Output of a DFT surrogate for real and hypothetical materials (not simulated directly).

With ML-HSE06, we obtain for Mg2Ir3Si (space group R-3m, no. 166) a predicted electronic band gap of 0.0 eV. Calculations on SrFeGaO4 (space group Cmc21) with ML-HSE06 yield a predicted electronic band gap of 4.4 eV. Calculations on Ta2WCo3Ga2As (space group C222, no. 21) with ML-HSE06 yield a predicted electronic band gap of 1.2 eV. Calculations on KLiMnSe2O7 (space group P2_1/c, no. 14) with ML-HSE06 yield a predicted electronic band gap of 4.6 eV. With ML-HSE06, we obtain for Ce3Ag3Sb4 (space group I-43d) a predicted electronic band gap of 0.9 eV. With ML-HSE06, we obtain for ordered Cs0.5Na0.5AlTe2 (space group P4/nbm, no. 125) a predicted electronic band gap of 2.3 eV. Calculations on Ba2CrPu3O12 (space group C2/m, no. 12) with ML-HSE06 yield a predicted electronic band gap of 1.9 eV. With ML-HSE06, we obtain for Ce2W7O17Br2 (space group P2/c, no. 13) a predicted electronic band gap of 2.0 eV. With ML-HSE06, we obtain for La4Pd2ThTe8 (space group I-4, no. 82) a predicted electronic band gap of 1.4 eV. Calculations on K4AgCl5 (space group Immm, no. 71) with an ML model of an optimally tuned hybrid with spin-orbit coupling yield a predicted electronic band gap of 6.5 eV. With ML-HSE06, we obtain for Mg2MnSbO6 (space group Cc, no. 9) a predicted electronic band gap of 2.9 eV. Calculations on B10O9N4 (space group Pm) with ML-HSE06 yield a predicted electronic band gap of 6.2 eV. Calculations on NaBaMg2F7 (space group Imma, no. 74) with ML-HSE06 yield a predicted electronic band gap of 9.0 eV. Calculations on K3Tl3SrI8 (space group R-3m, no. 166) with ML-HSE06 yield a predicted electronic band gap of 4.0 eV. With ML-HSE06, we obtain for K4ZrO4 (space group P2_1/c, no. 14) a predicted electronic band gap of 4.5 eV. Calculations on KCo3O4 (space group P3_121, no. 152) with ML-HSE06 yield a predicted electronic band gap of 2.4 eV. With ML-DD-r²SCANH, we obtain for CsCrO3Cl (space group Pnma, no. 62) a predicted electronic band gap of 6.3 eV. With ML-HSE06, we obtain for Ca11MgSb9 (space group Iba2, no. 45) a predicted electronic band gap of 0.0 eV. With ML-HSE06, we obtain for CeGeO3 (space group R-3c, no. 167) a predicted electronic band gap of 1.6 eV. Calculations on Ca10Cu3As3N5 (space group Pnma, no. 62) with ML-HSE06 yield a predicted electronic band gap of 0.1 eV. Calculations on SrLaMnTiO6 (space group P2_1, no. 4) with ML-HSE06 yield a predicted electronic band gap of 2.1 eV. Calculations on LuTaO4 (space group P2_1/c, no. 14) with ML-HSE06 yield a predicted electronic band gap of 5.0 eV. With ML-HSE06, we obtain for CsCaI3 (space group P-6, no. 174) a predicted electronic band gap of 4.8 eV. Calculations on TiInCuP4H2O15 (space group P-1, no. 2) with ML-HSE06 yield a predicted electronic band gap of 3.3 eV. Calculations on elpasolite Cs2NaGdCl6 with ML-HSE06 yield a predicted electronic band gap of 6.3 eV. Calculations on NaScO2 (space group R-3m, no. 166) with ML-GW (G₀W₀@r²SCAN) yield a predicted electronic band gap of 6.8 eV. Calculations on Ir7Rh2Ge (space group P-1, no. 2) with ML-HSE06 yield a predicted electronic band gap of 0.0 eV. With ML-HSEsol, we obtain for Cd9Te8Se3 (space group P3m1) a predicted electronic band gap of 0.9 eV. With ML-HSE06, we obtain for SrLaAlTiO6 (space group P42/mmc) a predicted electronic band gap of 4.3 eV. Calculations on RbLiTe (space group P6_3/mmc, no. 194) with an ML model of an optimally tuned hybrid with spin-orbit coupling yield a predicted electronic band gap of 3.7 eV. With ML-HSE06, we obtain for Na23Nb8O32 (space group Cm) a predicted electronic band gap of 1.8 eV. Calculations on ordered KBa0.5Ca0.5Br3 (space group Cmc2_1, no. 36) with ML-HSE06 yield a predicted electronic band gap of 5.6 eV.